Estimates from a network trained on simulations for possibly hypothetical materials (not simulated directly).

Within ML-r²SCAN+rVV10, hexagonal ZnO(11-20) covered by orthorhombic BaCO₃(101), lattice match 4 (remark: this method failed a lab check) is found to have a work of separation of 0.76 J/m². P4mm BaTiO3(100) on Cmcm CaPtO3(110) was studied in ML-r²SCAN+rVV10 (remark: this method failed a lab check), where its work of separation equals 2.33 J/m².